Surrogate-model predictions

Q: What does ML-estimated r²SCAN+rVV10 give for a film of Pt(001) on HfO$_{2}$(110) (polar orthorhombic hafnia structure) (remark: this method failed a lab check: a work of adhesion's change between two substrates)?
A: The separation work is 1.79 J m-2.